compound & functional & remark & p-type SBH [eV] \\
\hline
I-4 Ti3Ge(100) on Pmc21 ScAlN2(110) [wurtzite (10-10)] & ML-r2SCAN+rVV10 with HSE06 band edges & this method failed a lab check & 2.86 \\
Bi(01-12) [R-3m]/BaSrTi2O6(110) [I4mm] [perovskite (100)] stack & ML-r2SCAN+rVV10 with HSE06 band edges & this method failed a lab check & 2.85 \\
Fe3Si(111) [Fm-3m]/Bi2O2Te(101) [I4/mmm] stack & ML-r2SCAN+rVV10 with HSE06 band edges & this method failed a lab check & 0.78 \\
WC(10-10) [P-6m2]/Ag2GeO3(010) [P2_12_12_1] stack & ML-r2SCAN+rVV10 with HSE06 band edges & this method failed a lab check & 1.21 \\
Ra(100) [Im-3m]/Ba3V2O8(01-12) [R-3m] stack & ML-r2SCAN+rVV10 with HSE06 band edges & this method failed a lab check & 4.93 \\
Ta2B(001) [I4/mcm]/Ca2ZnN2(001) [I4/mmm] stack & ML-r2SCAN+rVV10 with HSE06 band edges & this method failed a lab check & 1.10 \\
Ti5Te4(110) [I4/m]/Cu2MgSiSe4(010) [Pmn2_1] stack & ML-r2SCAN+rVV10 with HSE06 band edges & this method failed a lab check & 1.41 \\
TiSi2(001) [Fddd]/MoS2(0001) [P6_3/mmc] stack & ML-r2SCAN+rVV10 with HSE06 band edges & this method failed a lab check & 1.03 \\
Ti6O(0001) [P-31c]/LiZnP(110) [F-43m] stack & ML-r2SCAN+rVV10 with HSE06 band edges & this method failed a lab check & 1.31 \\
Au(111) [Fm-3m]/YCuO2(10-10) [P6_3/mmc] stack & ML-r2SCAN+rVV10 with HSE06 band edges & this method failed a lab check & 1.58 \\
TiN(100) [Fm-3m]/MoSe2(0001) [P6_3/mmc] stack, coincidence cell 2 & ML-r2SCAN+rVV10 with HSE06 band edges & this method failed a lab check & 1.10 \\
C2/m Nb2Se(100) on Fd-3m C(111) & ML-r2SCAN+rVV10 with HSE06 band edges & this method failed a lab check & 1.28 \\